Machine-learning estimates for materials that may not exist (not first-principles results)

ML-r²SCAN run on ScGa2 on a GaAs(110) substrate finished: interfacial energy σ = 0.50 J/m^2
ML-r²SCAN run on Ni3PtGe4 (Pm) finished: ΔHf = -0.31 eV/atom
ML-r²SCAN run on Ba3SrSc2Ta2O12 (P4_2/mcm) finished: high-frequency relative permittivity = 4.49
ML-r²SCAN run on V5Fe2PdRh2 (P4/m), (211) surface finished: work function Φ = 4.29 eV